We used a machine-learned model to estimate what the named method would give for every value below; these are not calculations or measurements. Some random noise has been added.

For one Sc atom in an interstitial position paired with the H_F substitutional defect at nearest-neighbour distance in CaF2, the estimated HSE06 binding energy (neutral pair relative to its separate neutral parts, positive if bound) is 3.43 eV.
In estimated HSE06, the neutral binding energy (referenced to the two isolated neutral defects, positive if pairing is favoured) associated with Re occupying one Zn site paired with interstitial Pt at nearest-neighbour distance in ZnO is 1.45 eV.
In the estimated HSE06 description of a single Mn interstitial and N at a site normally held by O side by side in Y2O3 (Ia-3), the neutral binding energy (referenced to the two isolated neutral defects, positive if pairing is favoured) is 4.5 eV.
The estimated HSE06 number for the defect-defect binding energy of a defect pair in monoclinic ZrO2 with La on the Zr sublattice next to the Na_i defect (remark: all defects neutral) is 4.3 eV.
Method: estimated HSE06; property: pairwise binding energy; structure: the first-neighbour pair formed by the Cd_Si substitutional defect and a single Sc atom replacing Si in hafnon, HfSiO4 (remark: all defects neutral); value: -0.6 eV.
For the first-neighbour pair formed by a single F atom replacing Se and Cu substituting for Mo in monolayer MoSe2 (remark: all defects neutral), the estimated HSE06 pair binding energy is 2.6 eV.
Within estimated HSE06, the pair binding energy (energy of the isolated neutral defects minus that of the neutral pair) for the first-neighbour pair formed by a vacancy left by a missing O atom and a single P atom replacing In in bixbyite In2O3 comes to 0.0 eV.
The short answer is that the estimated HSE06 pair binding strength (energy by which the neutral pair lies below its separate neutral constituents) for a vacant O site and the Zr_Si substitutional defect on neighbouring sites in orthorhombic Si2N2O is 0.4 eV.
